Q: What does ML-HSE06 hybrid DFT give for CsAg₂TaS₄ (F4̄3m)?
A: The electronic dielectric constant is 4.0.

Task: estimate the ML-r2SCAN meta-GGA result for C₉H₈N₂O (P1̄).
Answer: ε_elec from r2SCAN 3.1

Task: estimate the ML-HSE06 hybrid DFT result for Na₃BiO₃ (I4̄3m).
Answer: electronic dielectric constant 3.2

Task: estimate the ML-HSE06 hybrid DFT result for Sr2Ti8CdSn2O23 (P21/c).
Answer: electronic dielectric constant 4.5

Task: estimate the ML-HSE06 hybrid DFT result for La₂SnO₄(SeO₃) (P1̄).
Answer: electronic dielectric constant 3.6

Q: What does ML-HSE06 hybrid DFT give for Ba₃RaZn₃F₁₄ (P31m)?
A: The electronic dielectric constant is 2.4.

Q: What does ML-r2SCANh give for BaAl₂As₂O (Pmn2₁)?
A: The electronic dielectric constant is 6.3.

Task: estimate the ML-r2SCAN meta-GGA result for Sr₅Mn₅O₁₃ (P4/m).
Answer: electronic dielectric constant 6.4

Task: estimate the ML-r2SCAN meta-GGA result for Ca₄Ta₂O₉ (P6₃/m).
Answer: electronic dielectric constant 3.5

Task: estimate the ML-r2SCAN meta-GGA result for Ca₁₁AlP₉ (Iba2).
Answer: electronic dielectric constant 8.0

Q: What does ML-HSE06 hybrid DFT give for K₄InBF₁₀ (P1̄)?
A: The electronic dielectric constant is 1.9.

Q: What does ML-r2SCAN meta-GGA give for SrAgSeF (P4/nmm)?
A: The ε_elec from r2SCAN is 5.2.

Task: estimate the ML-HSE06 hybrid DFT result for EuZr(BO₃)₂ (R3̄).
Answer: electronic dielectric constant 3.3

Task: estimate the ML-HSE06 hybrid DFT result for Cs₃Sc₃NpSe₈ (R3̄m).
Answer: electronic dielectric constant 5.3

Q: What does ML-r2SCANh give for ZnInGaSe₄ (I4̄)?
A: The electronic dielectric constant is 6.4.

Task: estimate the ML-HSE06 hybrid DFT result for RbErO2 (Pmma).
Answer: electronic dielectric constant 3.3

Task: estimate the ML-HSE06, on the structure from r2SCAN result for Li₄Al₃GaO₈ (I4₁/amd).
Answer: high-frequency dielectric constant (HSE06) 3.0

Q: What does ML-r2SCAN meta-GGA give for Mo₇CS₁₆ (Cm)?
A: The ε_elec from r2SCAN is 11.

Task: estimate the ML-r2SCANh result for Ba4Ta4TiTe3O25 (P21/m).
Answer: electronic dielectric constant 3.8

Task: estimate the ML-HSE06 hybrid DFT result for Ga₂Si₂O₇ (C2/m).
Answer: electronic dielectric constant 3.1

Task: estimate the ML-r2SCAN+rVV10 and PBEsol+U result for CsLiTe (P4/nmm).
Answer: electronic dielectric constant 4.6

Q: What does ML-HSE06 hybrid DFT give for Tl₂GeS₃ (P1̄)?
A: The electronic dielectric constant is 6.5.

Task: estimate the ML-HSE06 hybrid DFT result for Hg2CuO4 (Cmmm).
Answer: electronic dielectric constant 5.7

Q: What does ML-HSE06 hybrid DFT give for Bi3AsO7 (C2221)?
A: The electronic dielectric constant is 5.7.